At the ML-r2SCAN level, Si<sub>0.75</sub>B<sub>0.25</sub>O<sub>1.06</sub>N<sub>0.54</sub> glass (remark: a learned potential made the glass) shows a static dielectric constant of 4.84.